Machine-learning estimates, not calculations

ML-HSE run on rutile TiO2 (P4_2/mnm), V_O-Lu_Ti associate finished: complex binding energy for neutral defects (positive = bound) = 2.86 eV
ML-predicted HSE run on wurtzite ZnO (P6_3mc), Ta_Zn-S_O associate finished: complex binding energy for S_O[0] + Ta_Zn[2+] → (S_O–Ta_Zn)[2+] (positive = bound) = -0.08 eV
estimated HSE run on Si-I, Ni_i-Ag_Si associate finished: complex binding energy for neutral defects (positive = bound) = 0.8 eV
ML-predicted HSE run on monoclinic Ga2O3, Nb_Ga-Mg_Ga associate finished: complex binding energy for Mg_Ga[−] + Nb_Ga[+] → (Mg_Ga–Nb_Ga)[0] (positive = bound) = 0.52 eV